Estimates, from a fitted model

For each compound: ML-estimated bulk modulus [gigapascals]; ML-estimated formation enthalpy per atom [eV per atom]; ML-estimated Debye θ [K]
Zn₀.₄Sr₁.₆CaBa₂Bi₂O₈ (I4/mmm, no. 139) = 73, -2.4, 296
Mo₃Sb₅.₆₂Te₁.₃₈ = 111, -0.16, 276
RuGe(OH)₆ = 69, -1.2, 480
Sc₂B(PO₄)₃ = 77, -3.0, 585
V₃₃Cr₄Rh₄ = 190, -0.14, 426
Ni₀.₂₇Co₀.₇₃Sb₂O₄ = 57, -1.4, 264
TiGeO₄ = 215, -2.6, 675
Ge3Zr = 109, -0.53, 407
AgCaMn₂F₇ = 74, -3.0, 354
SmTm2FeO6 = 166, -3.3, 430
K2NiBr4 = 14.1, -1.4, 154
Ge₀.₄Bi₀.₆Te₀.₅Co₀.₅O₃ = 71, -1.4, 300
GeAs₂O₃Cl₈ = 11.0, -1.0, 176
Gd₀.₉₇Y₀.₀₃Pd₃B₀.₃₅ = 146, -0.8, 256
Ba₀.₉₂Ni₄Sb₃.₇Sn₈.₃ = 81, -0.33, 259
YbSi₂B₁₂ = 169, -0.28, 824
HfPb₂ = 79, -0.21, 163
ZrNiSn₄ = 93, -0.40, 274
Se5Ta3 = 67, -0.9, 207
Ba₂Bi₃S₃I₇ = 19.8, -1.0, 130
Zr6CoAs2 (P-62m) = 125, -0.8, 349
Ga₂₃Nd₆ = 75, -0.53, 295
Pd₀.₉₉Ge₀.₀₁F₂ = 97, -1.7, 267
Br4C2MnNi4 = 35.4, -0.28, 190